# ML estimates

Within ML-r²SCAN, EuNi5As3 (Cmcm, no. 63) is found to have a ΔHf of -0.57 eV per atom.

Within ML-r2SCAN with HSE06's shift, glassy Hf0.43Si0.37Al0.2OxNy (N/(N+O) = 0.28) (remark: a learned potential made the glass; this method failed a lab check) is found to have an estimated optical band gap (Tauc) of 4.30 eV.

Within ML-r2SCAN with HSE06 band edges, an Ag3Sn contact on AlN (10-10) (remark: this method failed a lab check) is found to have an n-type barrier height of 2.87 eV.

Nb3VC4 (C2/m, no. 12) was studied in ML-r²SCAN, where its shear modulus G equals 211 GPa.

Nb3WC4 (Pm-3m, no. 221) was studied in ML-r2SCAN+rVV10, where its shear modulus G equals 220 GPa.

V_Ca in CaLaSiPS6 (R3, no. 146) was studied in ML-r2SCAN with HSE06 band edges (remark: further charges may be stable), where its ε(0/−) − Ev equals 0.98 eV.

Within ML-r²SCAN, La2PdGa3 (Fmmm, no. 69) is found to have a K0 of 72 GPa.

Within ML-r2SCAN+rVV10, amorphous Sb25Ge22In17Se36 (remark: a learned potential made the glass) is found to have a density ρ of 5.55 g/cc.

V_S in HgPSeS2 (P-1, no. 2) was studied in ML-DD-RSH-CAM (remark: further charges may be stable), where its ε(0/−) − Ev equals 2.29 eV.

Zr_La in SrLaMgTaO6 (Pc, no. 7) (under the most favorable growth conditions for the defect) was studied in ML-r2SCAN with HSE06 band edges (remark: further charges may be stable), where its formation energy with the Fermi level at midgap equals 0.19 eV.

GeS (001) (Pnma) on an AlAs (110) (F-43m) substrate was studied in ML-r2SCAN+rVV10 (remark: this method failed a lab check), where its W_sep equals 0.52 J/m^2.

Within ML-r²SCAN, the Si15O8N14(100) surface (Cc, no. 9) (from the bulk band edges) is found to have an ionization potential (IP) of 7.19 eV.

Within ML-HSE06, Li2Ta2O3F6 (Pm, no. 6) is found to have an estimated Eg of 5.34 eV.

Within ML-r²SCAN, the TaMgGa2(101) surface (P4/mmm, no. 123) is found to have a surface energy per unit area of 1.22 J/m^2.

amorphous Ge26Se29S45 was studied in ML-r²SCAN (remark: a learned potential made the glass), where its static dielectric constant ε0 equals 6.22.

Within ML-r2SCAN+rVV10, C32H24Br4N8O10Ba (P-1) is found to have a shear modulus G of 6.5 GPa.

CuGe (C2/m, no. 12) was studied in ML-r²SCAN (remark: without LO-TO splitting), where its highest phonon wavenumber at q = 0 (without LO–TO splitting) equals 254 1/cm.

Within ML-r2SCAN+rVV10, a dilute La dopant in antimony (R-3m, no. 166) is found to have a ΔH_sol (elemental solute reference) of -1.26 eV.

N_O in HfSnO4 (Cmmm, no. 65) was studied in ML-r2SCAN with HSE06 band edges (remark: further charges may be stable), where its ε(0/−) − Ev equals 2.28 eV.

F_O in aluminum tantalate (I41md, no. 109) was studied in ML-r2SCAN with HSE06 band edges (remark: further charges may be stable), where its ε(+/0) − Ev equals 3.68 eV.

Within ML-r2SCAN+rVV10 with HSE06 band edges, an Ag2F (10-10) (P-3m1)/SnSe2 (0001) (P-3m1) stack (remark: this method failed a lab check) is found to have an n-type barrier height of 0.06 eV.

N_Se in Zn2TeSe (P-4m2, no. 115) (under the most favorable growth conditions for the defect) was studied in ML-r2SCAN+rVV10 with HSE06 band edges (remark: further charges may be stable), where its formation energy with the Fermi level at midgap equals 1.56 eV.

monolayer MoSSe (Se side down)/RhTe2 was studied in ML-r2SCAN+rVV10, where its ideal work of separation (unrelaxed) equals 0.32 J/m^2.

Au(001) on CaF2(110) (fluorite structure) was studied in ML-r2SCAN+rVV10 (remark: this method failed a lab check), where its W_sep equals 0.49 J/m^2.